Surrogate-model predictions

argutite (germania), lanthanum-phosphorus pair (La_Ge–P_Ge); ML-predicted HSE06; E_bind (p-type limit, E_F = E_v, isolated defects minus complex): 0.42 eV